Calculated results with some random noise added

- wurtzite beryllia, sodium diffusing interstitially, q=+1: approximate HSE06 E$_{mig}$ within the (0 0 1) plane 0.9 eV
- SiC (F-43m), S migration by the interstitial mechanism, 3C, charge 0: approximate r2SCAN (remark: r2SCAN's barrier changed by +0.32 eV from the smaller supercell to the larger, so it may not be converged in the cell's size) E$_m$ (3D) 0.92 eV
- cubic diamond (carbon), $\mathrm{N_{C}}$–$\mathrm{P_{C}}$ complex: approximate HSE06 E$_b$ for E$_F$ at midgap (positive means attraction) 0.17 eV
- monoclinic hafnium dioxide, $\mathrm{S_{O}}$–$\mathrm{Li_{i}}$ complex: approximate HSE06 (remark: S_O–Li_i(+5) may not be converged; a level of S_O–Li_i may be missing) (+5/+3) level's depth below the conduction band minimum 4.53 eV
- MgO (Fm-3m), Na on Mg's site next to Ti on Mg's site: approximate HSE06 E$_b$ for neutral pair from neutral constituents (positive means attraction) 5.43 eV
- rhombohedral yttrium oxide fluoride, tantalum diffusing interstitially, q=+2, unpaired electrons: 1: approximate r2SCAN (remark: In r2SCAN the search met a form with two or more host atoms on other elements' sites, 2.2 eV under the path's top) E$_{mig}$ within the (0 0 1) plane 4.32 eV
- beta-trisilicon tetranitride, $\mathrm{O_{N}}$–$\mathrm{H_{i}}$ complex: approximate HSE06 (remark: the host may rearrange around O_N–H_i(-4); some electrons of O_N–H_i(-4) may be the host's own; O_N–H_i(-4) may not be converged) (-2/-4) level relative to the valence band maximum 5.88 eV
- m-zirconium oxide, $\mathrm{Cl_{O}}$–$\mathrm{O_{i}}$ complex: approximate HSE06 (+1/-1) level relative to the valence band maximum 2.43 eV
- zinc(II) oxide, $\mathrm{Ag_{Zn}}$–$\mathrm{Sn_{Zn}}$ complex: approximate HSE06 (+2/+1) level's depth below the conduction band minimum 2.6 eV
- theta-aluminium oxide, $\mathrm{N_{O}}$–$\mathrm{N_{O}}$ complex: approximate HSE06 E$_b$ for E$_F$ at midgap (positive means attraction) 1.01 eV
- cubic Sc2O3 (Ia-3), N on O's site: approximate HSE06 (0/-1) level relative to the valence band maximum 2.1 eV
- monoclinic gallia, $\mathrm{S_{O}}$–$\mathrm{Zn_{Ga}}$ complex: approximate HSE06 (+1/-1) level relative to the valence band maximum 2.01 eV